Q: What does ML-r²SCAN+rVV10 with HSE06 band edges give for the Sr-terminated SrHfO3(010) (orthorhombic perovskite structure)–Pd(111) interface?
A: The electron Schottky barrier is 3.20 eV.

Task: estimate the ML-r2SCAN meta-GGA result for the (321) surface plane of Sr4Fe15Ni5 intermetallic (space group Pm-3, No. 200).
Answer: CO adsorption energy (r2SCAN) -2.30 eV

Q: What does ML-HSE06 hybrid DFT give for Ag5Pd2F12 (silver palladium fluoride) (space group P-1, No. 2)?
A: The estimated band gap Eg is 1.48 eV.

Task: estimate the ML-r2SCAN meta-GGA result for the (010) surface of K3TlBiP (space group Pmm2).
Answer: valence band maximum below the vacuum level 2.27 eV

Q: What does ML-r²SCAN with hybrid band edges give for amorphous HoPO4 on GaN (remark: a learned potential made the glass; this method failed a lab check; 4f levels left out)?
A: The conduction band step from GaN to HoPO4 is 3.52 eV.

Task: estimate the ML-r²SCAN+U result for the BaCoGe2O6(22-1) surface (space group C2/c, No. 15) (from the bulk band edges).
Answer: valence band maximum below the vacuum level 6.08 eV

Task: estimate the ML-r²SCAN+rVV10 with HSE06 band edges result for the In2O3(0001) (corundum structure)–CuZn(110) interface.
Answer: electron Schottky barrier -0.27 eV

Q: What does ML-r2SCAN meta-GGA give for LaSc3S6 (space group P21/m)?
A: The estimated band gap Eg is 1.06 eV.

Task: estimate the ML model of the study of adsorption in HSE06+D4 (starting from r²SCAN's structures) result for the (100) surface of Ac2Ge2O7 (space group P-1).
Answer: HSE06+D4 adsorption energy of fluorine 1.36 eV

Q: What does ML-r²SCAN+rVV10 with HSE06 band edges give for I4/mmm Bi2O2Se(103) on Pbca PdSe2(001)?
A: The valence band step from PdSe2 to Bi2O2Se is -0.47 eV.

Task: estimate the ML-TASK result for CuAl2VN4 (space group I-42m).
Answer: estimated band gap Eg 1.00 eV

Q: What does ML-r²SCAN+rVV10 with HSE06 band edges give for InSb(110) [F-43m] covered by CoAl2O4(110) [Fd-3m]?
A: The valence band step from InSb to CoAl2O4 is -2.31 eV.

Task: estimate the ML-r2SCAN meta-GGA result for Ca9CdO10 (space group Cmmm).
Answer: estimated band gap Eg 3.74 eV

Task: estimate the ML-r2SCAN meta-GGA result for Mn3Co2Ge3Mo3Ir (space group P-4m2).
Answer: estimated band gap Eg 0.00 eV

Task: estimate the ML-r²SCAN+rVV10 result for Na2HfSeS2 (space group C2/c).
Answer: rigidity modulus 27.6 GPa

Task: estimate the ML-r²SCAN and r²SCAN+rVV10 result for Sr2(H2PO3)2(C2O4) (space group Cmcm, No. 63).
Answer: high-frequency dielectric constant ε∞ 2.59

Task: estimate the ML-r2SCAN meta-GGA result for the ScZn/Ga2AsSb(001) contact.
Answer: interfacial energy σ -0.55 J/m2

Task: estimate the ML-r2SCAN meta-GGA result for Ba5Al4Ge2O7 (space group P2_12_12_1, No. 19).
Answer: E_form -2.45 eV/atom

Q: What does ML-r2SCAN meta-GGA give for an isolated P solute atom in face-centered cubic Al?
A: The solution energy referenced to the solute's elemental chemical potential is 0.69 eV.

Q: What does ML-r²SCAN+rVV10 give for PuS2Cl2 (space group C2/m)?
A: The effective mass of holes is 6.7 m0.

Task: estimate the ML-r2SCAN meta-GGA result for the (0001) surface plane of Y4Pd2Zn intermetallic (space group R-3m, No. 166).
Answer: work function 2.79 eV

Task: estimate the ML-r²SCANh result for SrSb2O6 (space group P-31m, No. 162).
Answer: static k value 8.5

Task: estimate the ML model of a learned potential result for amorphous La74Si26 oxynitride with 40% N.
Answer: density 5.56 g/cc

Q: What does ML-r²SCAN+U give for CuCd4O5 (space group P-1)?
A: The E_form is -1.18 eV/atom.

Task: estimate the ML-HSE06 hybrid DFT result for PuHf2Zr3O12 (plutonium hafnium zirconium oxide) (space group Fdd2, No. 43).
Answer: high-frequency dielectric constant ε∞ 4.53

Task: estimate the ML-r2SCAN meta-GGA result for GdIrIn2 intermetallic (space group Cmcm, No. 63).
Answer: E_form -0.67 eV/atom

Task: estimate the ML-r2SCAN meta-GGA result for Tl2MgSiS4 (space group Pbcn).
Answer: electron effective mass m* 0.46 m0

Q: What does ML-HSE06 hybrid DFT give for VSeBi4 (space group Pm-3m)?
A: The estimated band gap Eg is 0.00 eV.

Task: estimate the ML-r2SCAN meta-GGA result for the (001) surface plane of AcRuGe (actinium ruthenium germanide) (space group P4/nmm, No. 129).
Answer: surface energy per unit area 0.34 J/m2

Q: What does ML-r2SCAN meta-GGA give for HfMoAl intermetallic (space group Amm2, No. 38) (remark: without LO-TO splitting)?
A: The ω_max(Γ) is 389 cm-1.

Task: estimate the ML-r²SCAN+U result for CuNi9O10 (copper nickel oxide) (space group P-1, No. 2) (T = 300 K).
Answer: phonon thermal conductivity of the isotopically pure crystal 13.9 W/mK

Task: estimate the ML-HSE06 hybrid DFT result for Si-Al-O-N glass (cation ratio Si:Al = 57:43, N/(N+O) = 0.39) (remark: a learned potential made the glass).
Answer: estimated band gap including tail states 4.42 eV